Estimates, from a fitted model

# ML-estimated forbidden gap [electron volts]; ML-estimated highest optical mode frequency [cm⁻¹]
Tl₀.₃₂K₀.₆₈F | 5.14 230
Zn(LiO)2 | 4.63 634
Al₀.₀₆Sm₀.₉₄BS₃ | 2.59 821
YbScO₃ [Pnma] | 4.17 661
Cs₄Na₃Y₂F₁₃ | 9.82 479
K₂ZnSi₂Se₆ | 2.89 487
CuSbO₂I | 1.84 613
Ce₃AlCuS₇ | 2.08 452
Tb0.95Cr0.05In3S6 | 1.13 342
Ag1.9Nd0.1O | 1.58 492
Sm₂Zr₆Sn₃N₁₀O₆ | 2.41 776
Tl₂InAlTe₄ [I4/mcm] | 1.04 306
BiCsSe₄Sn | 1.23 234
Na₆WN₄ | 2.41 829
Bi₉S₀.₁Se₅.₉O₇.₅ | 0.88 441
Sr3In2N4 [Pnna] | 1.57 570
CsLaZnTe₂.₉₈Se₀.₀₂ | 2.02 188
Sr₃Cd₆Sb₂As₄ | 0.55 167
NaNb₁.₅Ta₀.₅WS₁₀ | 1.38 553
As0.92P0.08 | 0.66 368
Na2PSbO6 | 4.56 1062
Rb₀.₀₃Cs₀.₉₇PPbO₄ | 4.35 1075
CsYMg₀.₀₅Hg₀.₉₅Se₃ [Cmcm] | 2.48 244
La₁.₈Zn₀.₂O₃ [C2/m] | 5.15 596
Zr₀.₉₆Hf₀.₀₄S₀.₉₇Se₁.₀₃ | 1.34 321
AgAuBr₄ | 1.27 243
RuSi₀.₆₁Ge₀.₃₉ | 0.24 420
Rb₄SrSi₃O₉ | 5.82 1013
BaFe₁.₂₅₃Pt₀.₅₃₇Se₃ | 0.45 274
La₂Mn₂S₂O₃ | 1.74 506
Ho2Ag4S5 | 2.09 299
Ba₂Dy₄H₂O₉ | 4.74 1517